Properties predicted by machine learning for real and hypothetical materials.

With ML-r²SCAN+rVV10, we obtain for Cl$_{6}$Cs$_{2}$Re (Fm$\bar{3}$m) a hole mass of 3.9 m_e.

Calculations on a neutral N monovacancy (v$_{\mathrm{N}}$) in Mg$_{10}$N$_{9}$Ta$_{3}$V (P2/m) (μ_N at the N-rich limit) with ML-r²SCAN yield a formation energy of 3.41 eV.

Calculations on the RuSb$_{2}$(101)/KInTe$_{2}$(211) heterojunction with ML-r²SCAN+rVV10 with HSE06 band edges yield a valence offset (film less substrate) of 0.85 eV.

Calculations on CaNiO$_{6}$Sr$_{2}$ (C2/m) with ML-HSE yield a predicted band gap of 1.22 eV.

Calculations on CeGa$_{6}$Ni (P$\bar{1}$) with ML-HSE yield a predicted band gap of 0.00 eV.

Calculations on Au$_{2}$Rh$_{4}$Zr$_{3}$ (C2/m) with ML-r²SCAN yield a bulk modulus of 182 GPa.

With ML-r²SCAN and r²SCAN+rVV10, we obtain for Mg$_{4}$Se$_{3}$Te (P1) a static dielectric constant of 7.0.

With ML-r²SCAN+rVV10, we obtain for Fm-3m NaBr(100) on Fm-3m Ag(110) (remark: this method failed a lab check) a work of separation of 0.54 J/m².